Approximate values from a learned model for materials that may not exist:

Rb1 S4 Sn2 (No. 8) by ML-r2SCAN+rVV10 shifted to the HSE06 gap => onset of direct absorption at 1 per μm 2.86 eV
B4 Bi2 Ni1 O10 (No. 14) by ML-r2SCAN shifted to the HSE06 gap + spin-orbit coupling => onset of direct absorption at 1 per μm 4.07 eV
K2 Pu1 Se4 Y1 (No. 10) by ML-r2SCAN+rVV10 shifted to the HSE06 gap => onset of direct absorption at 1 per μm 2.42 eV
Ir2 K1 S3 (No. 166) by ML-r2SCAN+rVV10 shifted to the HSE06 gap => onset of direct absorption at 1 per μm 1.94 eV